Estimates for ideal, clean interfaces

At the ML-predicted r2SCAN+rVV10 level, Fm-3m Ir(100) on P-42m AgIn5Se8(001) (remark: this method failed a lab check: work of separation) shows a W_sep of 1.84 J m-2. According to ML-predicted r2SCAN+rVV10, a film of fcc Au (110) on orthorhombic K₂S₃ (100) (remark: this method failed a lab check: work of separation) has a W_sep of 0.87 J m-2. According to ML-predicted r2SCAN+rVV10, Pd(001) on B-ended TiB2(0001) (aluminium diboride structure) (remark: this method has passed no lab check, and failed one on pairs that react) has a W_sep of 4.56 J m-2. According to ML-predicted r2SCAN+rVV10, a film of tetragonal CdAs₂ (100) on monoclinic GaTe (201̄) has a W_sep of 0.32 J m-2. At the ML-predicted r2SCAN+rVV10 level, Cr(110) on O-ended PdCoO2(0001) (delafossite structure) (remark: this method has passed no lab check, and failed one on pairs that react) shows a W_sep of 4.75 J m-2. At the ML-predicted r2SCAN+rVV10 level, a film of cubic ScAl₃ (110) on cubic HfO₂ (110) (remark: this method failed a lab check: work of separation) shows a W_sep of 1.73 J m-2. According to ML-predicted r2SCAN+rVV10, R-3m PdCoO2(01-12) on Pbcn Mo2C(101) has a W_sep of 3.03 J m-2. According to ML-predicted r2SCAN+rVV10, Sr(001) on Ti-ended Ti2GaC(0001) (211 MAX structure) (remark: this method has passed no lab check, and failed one on pairs that react) has a W_sep of 1.67 J m-2. According to ML-predicted r2SCAN+rVV10, P6/mmm AlB2(10-11) on P63/mmc Ti2InN(10-10) has a W_sep of 1.81 J m-2. According to ML-predicted r2SCAN+rVV10, a film of cubic K₂SnCl₆ (100) on cubic NaF (100) has a W_sep of 0.19 J m-2. According to ML-predicted r2SCAN+rVV10, a film of ZrSi2-type HfGe₂ (010) on chalcopyrite CaGeN₂ (001) (remark: this method failed a lab check: work of separation) has a W_sep of 2.55 J m-2. At the ML-predicted r2SCAN+rVV10 level, a film of tetragonal GeO₂ (110) on orthorhombic BaSiO₃ (001) shows a W_sep of 0.74 J m-2. At the ML-predicted r2SCAN+rVV10 level, a film of orthorhombic NiSi (001) on tetragonal Ti₅Se₄ (110) shows a W_sep of 1.31 J m-2. At the ML-predicted r2SCAN+rVV10 level, a film of orthorhombic ZrPtGe (101) on tetragonal CoPt (100) shows a W_sep of 4.35 J m-2. At the ML-predicted r2SCAN+rVV10 level, the CuZn (110)/B-terminated NbB₂ (0001) (aluminium diboride structure) interface (remark: this method has passed no lab check, and failed one on pairs that react) shows a W_sep of 2.8 J m-2. According to ML-predicted r2SCAN+rVV10, a film of A15 Nb₃Au (100) on rhombohedral ScBO₃ (101̄4) (remark: this method failed a lab check: work of separation) has a W_sep of 1.34 J m-2. According to ML-predicted r2SCAN+rVV10, a film of fcc Ag (110) on TiSi₂ (021) [Cmcm] has a W_sep of 1.96 J m-2. According to ML-predicted r2SCAN+rVV10, a film of cubic TiIr₃ (100) on cubic ZrMo₂ (100) has a W_sep of 6.01 J m-2. According to ML-predicted r2SCAN+rVV10, a film of bcc Li (110) on tetragonal Nb₃Si₂ (110) has a W_sep of 2.34 J m-2. According to ML-predicted r2SCAN+rVV10, Pt3Sn(111) on TaN-ended TaN(0001) (ε-TaN structure) (remark: this method has passed no lab check, and failed one on pairs that react) has a W_sep of 2.31 J m-2. At the ML-predicted r2SCAN+rVV10 level, a film of D03 LaMg₃ (110) on hexagonal NaO (101̄0) (remark: this method failed a lab check: work of separation) shows a W_sep of 2.2 J m-2. According to ML-predicted r2SCAN+rVV10, a film of tetragonal TiAl₃ (112) on fcc Ag (111) has a W_sep of 2.28 J m-2. According to ML-predicted r2SCAN+rVV10, a film of cubic RuS₂ (100) on perovskite KMgH₃ (100) has a W_sep of 0.88 J m-2. According to ML-predicted r2SCAN+rVV10, a film of cubic YPt₃ (100) on triclinic HfZrO₄ (001) [baddeleyite (001)] (remark: this method failed a lab check: work of separation) has a W_sep of 1.65 J m-2.